These calculated values have been blurred a little, so none is exact.

Property: conduction band offset of SiC with respect to CoCr2O4; system: SiC(110) (F-43m)/CoCr2O4(110) (Fd-3m); approximate r2SCAN+rVV10 with HSE06 band edges value: about -0.3 eV.
Entry for Fm-3m YN(100) on R-3c Ga2O3(10-11): approximate r2SCAN+rVV10 with HSE06 band edges conduction band offset of YN with respect to Ga2O3 = about -0.11 eV.
The entry for CaS(100) (Fm-3m)/UO3(100) (Pm-3m) records the approximate r2SCAN+rVV10 with HSE06 band edges conduction band offset of CaS with respect to UO3 as 1.28 eV.
The approximate r2SCAN+rVV10 with HSE06 band edges functional places the conduction band offset of InAs with respect to HgI2 for InAs(100) (F-43m)/HgI2(001) (P4_2/nmc) at -0.1 eV.
